{"formula": "Fe6CoGe3Ru2", "sg": "P2/m", "case": "neutral Co vacancy, Co-rich", "xc": "ML-r²SCAN", "formation energy [eV]": 0.62}
{"formula": "Zr8Ag", "sg": "I4/mmm, #139", "case": "neutral silver monovacancy (V_Ag), silver chemical potential at its upper limit", "xc": "ML-r²SCAN", "formation energy [eV]": 1.75}
{"formula": "Nb2Al5", "sg": "P4/mbm", "case": "neutral Nb vacancy, Nb-rich", "xc": "ML-r²SCAN", "formation energy [eV]": 2.11}
{"formula": "Ca2CuSi2O7", "sg": "P-421m, #113", "case": "neutral oxygen monovacancy (V_O), oxygen chemical potential at its upper limit", "xc": "ML-r²SCAN", "formation energy [eV]": 4.20}